Estimated by a model fitted to DFT

orthorhombic Pt₂Ge₃(201) on hexagonal Ho(101̄0) by surrogate r2SCAN+rVV10 => W_sep 3.38 J m-2
hexagonal BaAg₅(101̄0) on rhombohedral Sr₂NI(101̄4) by surrogate r2SCAN+rVV10 (remark: this method failed a lab check: work of separation) => W_sep 0.76 J m-2
monoclinic ZnSiO₃(100) on perovskite GdGaO₃(110) by surrogate r2SCAN+rVV10 => W_sep 2 J m-2
hexagonal SrIn₂P₂(0001) on trigonal CaMg₂Bi₂(0001) by surrogate r2SCAN+rVV10 => W_sep 1.1 J m-2
fcc Ac(111) on monoclinic MgMoO₄(110) by surrogate r2SCAN+rVV10 (remark: this method failed a lab check: work of separation) => W_sep 1.49 J m-2
tetragonal Ta₂Ni(110) on layered LiNbO₂(0001) by surrogate r2SCAN+rVV10 (remark: this method failed a lab check: work of separation) => W_sep 1.46 J m-2
P6/mmm SrAg5(11-21) on Fd-3m Bi2Ir2O7(100) by surrogate r2SCAN+rVV10 => W_sep 2.04 J m-2
hexagonal Nb₅N₆(101̄0) on cubic LuMg(100) by surrogate r2SCAN+rVV10 => W_sep 4.84 J m-2
fcc Au(111) on hexagonal Nb₄AlC₃(0001) by surrogate r2SCAN+rVV10 => W_sep 3.52 J m-2
tetragonal MoO₂(100) on orthorhombic LaRh(111) by surrogate r2SCAN+rVV10 => W_sep 1.89 J m-2
cubic ScPt₃(100) on orthorhombic YSi(001) by surrogate r2SCAN+rVV10 => W_sep 3.64 J m-2
Heusler Co₂MnGe(100) on hexagonal MnAs(101̄0) by surrogate r2SCAN+rVV10 => W_sep 2.78 J m-2
bcc Nb(100) on L12 Ni₃Si(100) by surrogate r2SCAN+rVV10 => W_sep 4.61 J m-2
Fd-3m Ca2Nb2O7(110) on R-3m BaTiF6(10-10) by surrogate r2SCAN+rVV10 => W_sep 0.4 J m-2
P6/mmm La10Si8O3(10-10) on Fm-3m Xe(110) by surrogate r2SCAN+rVV10 (remark: this method failed a lab check: work of separation) => W_sep 0.21 J m-2
Fm-3m Ag(111) on P42/mnm CrO2(101) by surrogate r2SCAN+rVV10 => W_sep 1.45 J m-2
hexagonal TiSe(101̄0) on cubic LaP(100) by surrogate r2SCAN+rVV10 (remark: this method failed a lab check: work of separation) => W_sep 0.54 J m-2
tetragonal Hf₅Te₄(110) on tetragonal PdHg(101) by surrogate r2SCAN+rVV10 => W_sep 1.43 J m-2
rhombohedral Y₂C(0001) on orthorhombic SiS₂(100) by surrogate r2SCAN+rVV10 (remark: this method failed a lab check: work of separation) => W_sep 1.72 J m-2
tetragonal SrWO₄(112) on orthorhombic MoO₃(100) by surrogate r2SCAN+rVV10 => W_sep 0.4 J m-2
orthorhombic SrHfO₃(010) on cubic TlBr(110) by surrogate r2SCAN+rVV10 => W_sep 0.76 J m-2
P4/nmm ZrS(001) on Pbca PdS2(001) by surrogate r2SCAN+rVV10 (remark: this method failed a lab check: work of separation) => W_sep 0.52 J m-2
monoclinic ScNbO₄(111̄) on monoclinic ScTaO₄(111̄) by surrogate r2SCAN+rVV10 => W_sep 2.46 J m-2
cubic SrZrO₃(100) on monoclinic Ba₂ZnO₃(001) by surrogate r2SCAN+rVV10 => W_sep 1.62 J m-2
cubic ZrMo₂(100) on CsCl-type PrCd(100) by surrogate r2SCAN+rVV10 => W_sep 3.35 J m-2
trigonal Ta₂C(0001) on rhombohedral MoS₂(0001) by surrogate r2SCAN+rVV10 (remark: this method failed a lab check: work of separation) => W_sep 2.27 J m-2
L12 HfIr₃(100) on hexagonal Be(0001) by surrogate r2SCAN+rVV10 => W_sep 5.36 J m-2
hexagonal Ti(101̄1) on hexagonal Ta₅N₆(0001) by surrogate r2SCAN+rVV10 => W_sep 5.37 J m-2
B2 YAg(110) on C49 ZrSi₂(001) by surrogate r2SCAN+rVV10 => W_sep 2.65 J m-2
rhombohedral AgScO₂(011̄2) on rhombohedral NaRhO₂(101̄4) by surrogate r2SCAN+rVV10 => W_sep 2.01 J m-2
Heusler Co₂FeGa(111) on bcc W(110) by surrogate r2SCAN+rVV10 => W_sep 5.45 J m-2
fcc Al(111) on L10 NbIr(101) by surrogate r2SCAN+rVV10 => W_sep 4.22 J m-2